Estimated by a model fitted to DFT

{"formula": "NbIr(100) [P4/mmm]/CaSnF6(11-20) [R-3]", "xc": "estimated r2SCAN+rVV10", "remark": "this method failed a lab check: work of separation", "ideal work of separation (W_sep) [J/m2]": 2.73}
{"formula": "Mo2B(211) [I4/mcm]/FePt(001) [P4/mmm]", "xc": "estimated r2SCAN+rVV10", "ideal work of separation (W_sep) [J/m2]": 5.48}
{"formula": "Co(0001) in contact with MnP-type NiSi(111)", "xc": "estimated r2SCAN+rVV10", "remark": "this method has passed no lab check, and failed one on pairs that react", "separation work [J/m2]": 3.86}
{"formula": "ZrTe5(010) [Cmcm]/AlTi4N3(0001) [P63/mmc]", "xc": "estimated r2SCAN+rVV10", "ideal work of separation (W_sep) [J/m2]": 2.17}
{"formula": "WN(0001) [P-6m2]/K3Sb(10-11) [P63/mmc]", "xc": "estimated r2SCAN+rVV10", "remark": "this method failed a lab check: work of separation", "ideal work of separation (W_sep) [J/m2]": 1.55}
{"formula": "CoSi2(111) [Fm-3m]/ZrW2(111) [Fd-3m]", "xc": "estimated r2SCAN+rVV10", "ideal work of separation (W_sep) [J/m2]": 4.68}
{"formula": "Fm-3m Rh(100) on Pbam Ru5Si3(010)", "xc": "estimated r2SCAN+rVV10", "ideal work of separation (W_sep) [J/m2]": 5.06}
{"formula": "NbGe2(0001) [P6222]/AgInSe2(110) [I-42d]", "xc": "estimated r2SCAN+rVV10", "remark": "this method failed a lab check: work of separation", "ideal work of separation (W_sep) [J/m2]": 1.26}
{"formula": "Pm-3n V3Sb(110) on I4/mmm In(110)", "xc": "estimated r2SCAN+rVV10", "ideal work of separation (W_sep) [J/m2]": 3.18}
{"formula": "Ni3S2(10-11) [R32]/TiRe(110) [Pm-3m]", "xc": "estimated r2SCAN+rVV10", "ideal work of separation (W_sep) [J/m2]": 3.46}
{"formula": "AlO2H(100) [Pnma]/CdS(110) [F-43m]", "xc": "estimated r2SCAN+rVV10", "ideal work of separation (W_sep) [J/m2]": 0.6}
{"formula": "TiB2(0001) [P6/mmm]/CaSnO3(01-12) [R-3]", "xc": "estimated r2SCAN+rVV10", "remark": "this method failed a lab check: work of separation", "ideal work of separation (W_sep) [J/m2]": 3.14}
{"formula": "Mo2B(001) [I4/mcm]/Yb(110) [Fm-3m]", "xc": "estimated r2SCAN+rVV10", "ideal work of separation (W_sep) [J/m2]": 2.33}
{"formula": "Ge2As2Te5(0001) [P-3m1]/KYS2(0001) [R-3m]", "xc": "estimated r2SCAN+rVV10", "ideal work of separation (W_sep) [J/m2]": 0.26}
{"formula": "Pca21 Bi2MoO6(100) on I41/a BaWO4(001)", "xc": "estimated r2SCAN+rVV10", "ideal work of separation (W_sep) [J/m2]": 0.72}
{"formula": "PtGe2(110) [Pnnm]/TiO2(100) [P42/mnm]", "xc": "estimated r2SCAN+rVV10", "remark": "this method failed a lab check: work of separation", "ideal work of separation (W_sep) [J/m2]": 0.5}